Calculated results with some random noise added

crystal	symmetry	case	functional	remark	result
4H-SiC	P63mc	B in place of one C atom paired with a H_i interstitial	approximate HSE06	-	E_B (neutral) 3.13 eV
wurtzite AlN	P63mc	calcium replacing an aluminum atom paired with an oxygen atom occupying a nitrogen site	approximate HSE06	-	binding energy of the pair in charge state 0 1.47 eV
α-quartz SiO2	-	Mg at a site normally held by Si next to substitutional Mg on the Si site	approximate HSE06	Mg_Si–Mg_Si can rearrange into a lower defect	stabilization energy of the pair in Mg_Si(-1) + Mg_Si(-1) → Mg_Si–Mg_Si(-2) 1.24 eV
diamond	-	S at a C site paired with Sn replacing a C atom	approximate HSE06	-	equilibrium binding energy at mid-gap -1.05 eV
α-Al2O3	-	complex of calcium replacing an aluminum atom and a V_Al vacancy	approximate HSE06	Ca_Al–v_Al(+1) can rearrange into a lower defect; a lower state of Ca_Al–v_Al(+1) may be missing; Ca_Al–v_Al can rearrange into a lower defect; the host may rearrange around v_Al(+1); v_Al can rearrange into a lower defect	association energy for Ca_Al(0) + v_Al(+1) → Ca_Al–v_Al(+1) 1.56 eV
crystalline InGaZnO4, with Ga and Zn ordered in rows	-	Zn replacing a Ga atom paired with a Ga vacancy	approximate HSE06	the host may rearrange around Zn_Ga–v_Ga(-1); the host may rearrange around v_Ga(0); v_Ga can rearrange into a lower defect	binding energy (positive if they attract) (Zn_Ga(-1) + v_Ga(0) → Zn_Ga–v_Ga(-1)) 0.17 eV
β-Ga2O3	-	complex of sulfur on the oxygen site and a Sn_Ga substitution	approximate HSE06	S_O–Sn_Ga(+5) may not be converged; S_O(+4) may not be converged; the host may rearrange around S_O(+4)	binding energy (positive if they attract) (S_O(+4) + Sn_Ga(+1) → S_O–Sn_Ga(+5)) -1.7 eV
hexagonal GaN	-	Be_Ga substitution next to Zn at a Ga site	approximate HSE06	-	binding energy (positive if they attract) (Be_Ga(-1) + Zn_Ga(-1) → Be_Ga–Zn_Ga(-2)) -0.44 eV